Estimates from a network trained on simulations for materials that may not exist.

formula & symmetry & case & theory & remark & result \\
\hline
Ba$_{2}$MoO$_{5}$ & C2/c & - & ML-r2SCAN meta-GGA & - & electron effective mass 2.58 m_e \\
Th$_{5}$TiO$_{12}$ & Pca2$_{1}$ & (010) face & ML-r2SCAN meta-GGA & - & surface energy 1.18 J/m2 \\
Ag3Ti on amorphous HfO2 & - & - & ML-r2SCAN meta-GGA & a learned potential made the glass & unrelaxed work of separation 1.75 J/m² \\
Hf$_{2}$PdCu$_{3}$ & P4mm & - & ML-r2SCAN meta-GGA & - & plasma frequency 3.45 eV \\
PuAg$_{2}$O$_{3}$ & Cmmm & - & ML-HSE06 hybrid DFT & - & estimated band gap 2.07 eV \\
La$_{6}$PdAu$_{2}$ & P2$_{1}$/c & - & ML-r2SCAN meta-GGA & - & plasma frequency 1.73 eV \\
Fm-3m Tl2PtCl6(110) on P63/mmc MoS2(0001) & - & - & ML-r²SCAN+rVV10 with HSE06 band edges & - & valence offset (film less substrate) -1.78 eV \\
monoclinic H$_{2}$MnS$_{2}$ & C2/m, monoclinic & interstitial sulfur diffusion, path: the easiest & ML-r²SCAN+rVV10 on a learned potential's paths & - & migration barrier 0.55 eV \\